Surrogate-model predictions

TiRu(110) deposited on yttrium oxide (110) / ML-estimated r2SCAN+rVV10 (remark: this method failed a lab check: work of separation) / work of separation 1.81 J/m²
Fm-3m Pt(111) on C2/c Pd5B2(201) / ML-estimated r2SCAN+rVV10 / work of separation 3.45 J/m²
LiGa(100) deposited on PtCoO<sub>2</sub>(11-20) / ML-estimated r2SCAN+rVV10 / work of separation 2.73 J/m²
Fm-3m CaO(100) on Pmn21 Cu2CdSiSe4(110) / ML-estimated r2SCAN+rVV10 / work of separation 0.45 J/m²